* Fm-3m Li3Sb(110) on P6/mmm YSi2(10-10): ML-r2SCAN+rVV10 (remark: this method failed a lab check) work of separation W_sep 1.06 J m⁻²
* TlErTe2 in R-3m: ML-r2SCAN and r2SCAN+rVV10 high-frequency dielectric constant 9.0
* osmium (0001) on lanthanum oxide (0001) (A-type sesquioxide type): ML-r2SCAN+rVV10 (remark: this method failed a lab check) work of separation W_sep 1.27 J m⁻²
* MgZn2TaS4 in P-42m: ML-r2SCANh high-frequency dielectric constant 5.59